Surrogate-model predictions

Crystal & System & Functional & Binding energy ((H$_{i}$–Ni$_{i}$) (q = -3) from H$_{i}$ (q = -1) + Ni$_{i}$ (q = -2), positive means attraction) [eV] \\
\hline
m-HfO$_{2}$ & Ni$_{i}$-H$_{i}$ pair & estimated HSE06 & 0.05 \\